| compound | space group | case | functional | remark | result |
|---|---|---|---|---|---|
| a-Fe<sub>63</sub>B<sub>23</sub>Nb<sub>14</sub> | - | - | ML-r²SCAN | a learned potential made the glass; the modulus is about 15% above a fully relaxed glass's | Young's modulus E 177 GPa |
| Pa<sub>2</sub>Sr<sub>3</sub>SeTe<sub>6</sub> | C2/m, #12 | - | ML-r2SCAN+rVV10 | - | estimated E<sub>gap</sub> 0.5 eV |
| Sb<sub>3</sub>Mo/SiO<sub>2</sub> interface | - | - | ML-r²SCAN | a learned potential made the glass | rigid work of separation 0.0 J/m² |
| Bi<sub>2</sub>Y | P-4m2, #115 | - | ML-HSE06+D3 | - | estimated E<sub>gap</sub> 0.0 eV |
| TcZnF<sub>6</sub> | R-3, #148 | - | ML-r2SCAN+U | - | hole effective mass m<sub>h</sub>* 9 m₀ |
| HfSrSb | Pnma | - | ML-optB88-vdW | - | estimated E<sub>gap</sub> 0.0 eV |
| Ta<sub>2</sub>O<sub>5</sub> | Cm, #8 | Fe<sub>Ta</sub> defect | ML-HSE | further charges may be stable | charge-state transition level (0/−) referenced to the VBM 0.9 eV |
| MgCd<sub>3</sub>Te<sub>4</sub> | P-43m, #215 | - | ML-r2SCAN and r2SCAN+rVV10 | - | ε<sub>s</sub> 10 |